Machine-learning estimates, not calculations

trinickel diselenide (10$\bar{1}$1)/CuAu (001) by estimated r2SCAN+rVV10 -> W$_{sep}$ 2.2 J/m2
silver (110)/vanadium phosphide (10$\bar{1}$0) by estimated r2SCAN+rVV10 -> W$_{sep}$ 1.8 J/m2
silver (111)/MnP-structured platinum silicide (111) interface by estimated r2SCAN+rVV10 (remark: this method has passed no lab check, and failed one on pairs that react) -> W$_{sep}$ 2.1 J/m2
ScPd$_{3}$ (111)/nickel subsulfide (10$\bar{1}$1) by estimated r2SCAN+rVV10 -> W$_{sep}$ 2.2 J/m2